Surrogate-model predictions

Task: estimate the ML-r²SCAN+rVV10 result for LaInO₃(001) covered by LaYO₃(100).
Answer: interface separation energy 2.4 J/m2

Task: estimate the ML-r²SCAN+rVV10 result for Cmce LaOS(201) on F-43m GaSb(100).
Answer: interface separation energy 1 J/m2

Q: What does ML-r²SCAN+rVV10 give for R-3c LaCuO3(10-14) on R-3 BiI3(01-12) (remark: this method failed a lab check: work of separation)?
A: The interface separation energy is 0.4 J/m2.

Task: estimate the ML-r²SCAN+rVV10 result for Ir(111) bonded to ZrSi(210) (remark: this method has passed no lab check, and failed one on pairs that react).
Answer: work of interfacial separation per unit area 4.3 J/m2

Q: What does ML-r²SCAN+rVV10 give for Imm2 Cu2GeTe3(010) on P-3m1 CaMg2Sb2(10-11) (remark: this method failed a lab check: work of separation)?
A: The interface separation energy is 0.4 J/m2.

Task: estimate the ML-r²SCAN+rVV10 result for KErTe₂(11-20) covered by NiSi₂(111) (remark: this method failed a lab check: work of separation).
Answer: interface separation energy 0.8 J/m2

Task: estimate the ML-r²SCAN+rVV10 result for Pm-3m MgAg(111) on Fm-3m NaF(100) (remark: this method failed a lab check: work of separation).
Answer: interface separation energy 0.5 J/m2

Q: What does ML-r²SCAN+rVV10 give for I4/mmm MoSi2(001) on Pnnm InS(010) (remark: this method failed a lab check: work of separation)?
A: The interface separation energy is 1.5 J/m2.

Q: What does ML-r²SCAN+rVV10 give for I4/mmm SrGa4(103) on Immm Ti3B4(001)?
A: The interface separation energy is 2.3 J/m2.

Task: estimate the ML-r²SCAN+rVV10 result for CoAl(110) bonded to InTaO₄(−111) (remark: this method failed a lab check: a work of adhesion's change between two substrates).
Answer: work of interfacial separation per unit area 1.5 J/m2

Task: estimate the ML-r²SCAN+rVV10 result for TaNi₂(112) covered by CuAu(001).
Answer: interface separation energy 4.1 J/m2

Task: estimate the ML-r²SCAN+rVV10 result for P63/mmc Ru(0001) on P-3m1 Ba5Ta4O15(0001) (remark: this method failed a lab check: work of separation).
Answer: interface separation energy 0.6 J/m2

Q: What does ML-r²SCAN+rVV10 give for Fd-3m Bi2Ru2O7(100) on P-6m2 MoP(10-10)?
A: The interface separation energy is 1.4 J/m2.

Task: estimate the ML-r²SCAN+rVV10 result for TmAu(100) covered by Ti₃Ge(110).
Answer: interface separation energy 3 J/m2

Task: estimate the ML-r²SCAN+rVV10 result for P4/mmm TiAl(001) on Fd-3m LiGa(110).
Answer: interface separation energy 2.8 J/m2

Task: estimate the ML-r²SCAN+rVV10 result for NdCd(110) covered by Ni₃Sn₄(001).
Answer: interface separation energy 2.1 J/m2

Task: estimate the ML-r²SCAN+rVV10 result for CaBr₂(110) covered by Nb₃B₂(110) (remark: this method failed a lab check: work of separation).
Answer: interface separation energy 0.7 J/m2

Task: estimate the ML-r²SCAN+rVV10 result for Al(100) covered by YbSi₂(10-11).
Answer: interface separation energy 1.5 J/m2

Q: What does ML-r²SCAN+rVV10 give for Pm-3n Mo3Ga(110) on P4/mmm Ba2Nb5O9(001)?
A: The interface separation energy is 2.5 J/m2.

Task: estimate the ML-r²SCAN+rVV10 result for TeO₂(110) covered by Ca₂GeO₄(100).
Answer: interface separation energy 0.8 J/m2

Q: What does ML-r²SCAN+rVV10 give for Pm-3m CsBr(110) on C2/m MnPS3(001)?
A: The interface separation energy is 0.2 J/m2.

Task: estimate the ML-r²SCAN+rVV10 result for RuAl₂(101) covered by Ru₅Si₃(100) (remark: this method failed a lab check: work of separation).
Answer: interface separation energy 4.1 J/m2

Q: What does ML-r²SCAN+rVV10 give for Os(0001) bonded to NiGe(210) (remark: this method has passed no lab check, and failed one on pairs that react)?
A: The work of interfacial separation per unit area is 3.4 J/m2.

Q: What does ML-r²SCAN+rVV10 give for Zr₂Si(001) covered by NbTe₄(100)?
A: The interface separation energy is 2.9 J/m2.

Q: What does ML-r²SCAN+rVV10 give for PtGe₂(110) covered by Y₃Ge₅(001)?
A: The interface separation energy is 1.7 J/m2.

Task: estimate the ML-r²SCAN+rVV10 result for MoP(10-11) covered by TbHg(110).
Answer: interface separation energy 3 J/m2

Task: estimate the ML-r²SCAN+rVV10 result for Fm-3m TiC(100) on P4/nbm BaAl2Te4(100) (remark: this method failed a lab check: work of separation).
Answer: interface separation energy 0.3 J/m2

Task: estimate the ML-r²SCAN+rVV10 result for Hf₂Si(001) covered by V(100).
Answer: interface separation energy 4.2 J/m2

Task: estimate the ML-r²SCAN+rVV10 result for BeTe(111)A covered by Ti₅Al₂C₃(0001) (remark: this method failed a lab check: work of separation).
Answer: interface separation energy 2.6 J/m2

Task: estimate the ML-r²SCAN+rVV10 result for Ta₂N(11-2-1) covered by MnGa(001).
Answer: interface separation energy 4 J/m2

Q: What does ML-r²SCAN+rVV10 give for LuVO₄(110) covered by RbN₃(101)?
A: The interface separation energy is 0.6 J/m2.

Q: What does ML-r²SCAN+rVV10 give for PtP₂(100) covered by ThOSe(001)?
A: The interface separation energy is 1.2 J/m2.